Estimated by a model fitted to DFT

[ML-r2SCAN+rVV10] Im-3m W(110) on Pm-3m LuMg(100): work of separation = 3.52 J/m²
[ML-r2SCAN+rVV10] R-3m PtCoO2(01-12) on Pm-3m Ca3SnO(110) (remark: this method failed a lab check: work of separation): work of separation = 1.59 J/m²
[ML-r2SCAN+rVV10] AgMg (110) in contact with Zr-terminated ZrB2 (0001) (remark: this method has passed no lab check, and failed one on pairs that react): work of separation = 2.75 J/m²
[ML-r2SCAN+rVV10] LaPd3 (111)/Zn (0001) interface: work of separation = 2.09 J/m²
[ML-r2SCAN+rVV10] P63/mmc Ru(10-11) on P63/mmc Be(10-10): work of separation = 5.02 J/m²
[ML-r2SCAN+rVV10] TiSi2 (111) (Fddd)/NaH (100) interface (remark: this method failed a lab check: work of separation): work of separation = 0.51 J/m²
[ML-r2SCAN+rVV10] HfC (100)/Ba4As2O (001) interface (remark: this method failed a lab check: work of separation): work of separation = 0.73 J/m²
[ML-r2SCAN+rVV10] CuTe (001)/NaInS2 (10-11) interface (remark: this method failed a lab check: work of separation): work of separation = 0.23 J/m²
[ML-r2SCAN+rVV10] Sc2C (0001)/Ag3Sn (001) interface: work of separation = 2.61 J/m²
[ML-r2SCAN+rVV10] SnO (001)/SbI3 (10-11) interface: work of separation = 0.29 J/m²
[ML-r2SCAN+rVV10] TiSi2 (010) (Cmcm)/Pt (111) interface: work of separation = 4.77 J/m²
[ML-r2SCAN+rVV10] P-3m1 Ni2In3(0001) on Pnnm OsSb2(010) (remark: this method failed a lab check: work of separation): work of separation = 1.65 J/m²
[ML-r2SCAN+rVV10] Pb (111)/BaCO3 (001) interface (remark: this method failed a lab check: work of separation): work of separation = 0.32 J/m²
[ML-r2SCAN+rVV10] Pb (001) in contact with Sn-terminated Ti2SnC (0001) (remark: this method has passed no lab check, and failed one on pairs that react): work of separation = 1.1 J/m²
[ML-r2SCAN+rVV10] ScSe (100)/V6Si5 (010) interface: work of separation = 1.99 J/m²
[ML-r2SCAN+rVV10] TiB2 (0001)/hexagonal BN (0001) interface (remark: this method failed a lab check: work of separation): work of separation = 1.2 J/m²
[ML-r2SCAN+rVV10] MgPd (110)/LaMg2 (100) interface: work of separation = 1.94 J/m²
[ML-r2SCAN+rVV10] BiOCl (001)/BaZrO3 (110) interface: work of separation = 0.41 J/m²
[ML-r2SCAN+rVV10] Pt3Si (11-1)/PrCd (111) interface: work of separation = 3.7 J/m²
[ML-r2SCAN+rVV10] Y(0001) on MgGa2O4(001) (spinel structure) (remark: this method failed a lab check: a work of adhesion's change between two substrates): work of separation = 2.06 J/m²
[ML-r2SCAN+rVV10] Rh (110)/Y3Ge5 (001) interface: work of separation = 4.29 J/m²
[ML-r2SCAN+rVV10] VTc (111)/NaRhO2 (10-14) interface (remark: this method failed a lab check: work of separation): work of separation = 2.92 J/m²
[ML-r2SCAN+rVV10] HoN (100)/MgSb2O6 (100) interface: work of separation = 1.44 J/m²
[ML-r2SCAN+rVV10] YB6 (110)/ScNiSb (110) interface (remark: this method failed a lab check: work of separation): work of separation = 2.87 J/m²
[ML-r2SCAN+rVV10] Fm-3m Co(111) on P63mc CdSe(0001)A (remark: this method failed a lab check: work of separation): work of separation = 1.63 J/m²
[ML-r2SCAN+rVV10] W2C (111)/Mo3Al2C (100) interface: work of separation = 5.37 J/m²
[ML-r2SCAN+rVV10] Pt (001) in contact with WO3 (−101) (remark: this method failed a lab check: a work of adhesion's change between two substrates): work of separation = 0.63 J/m²
[ML-r2SCAN+rVV10] TiB (001)/ZnTe (100) interface (remark: this method failed a lab check: work of separation): work of separation = 2.12 J/m²
[ML-r2SCAN+rVV10] P6/mmm YSi2(10-11) on P63/mmc Ti2GaN(0001): work of separation = 3.7 J/m²
[ML-r2SCAN+rVV10] RbPrSe2 (10-11)/CaF2 (111) interface: work of separation = 0.27 J/m²
[ML-r2SCAN+rVV10] Pt2Si (112)/Na (110) interface: work of separation = 1.96 J/m²
[ML-r2SCAN+rVV10] TiRu (111)/Sc2C (0001) interface: work of separation = 3.48 J/m²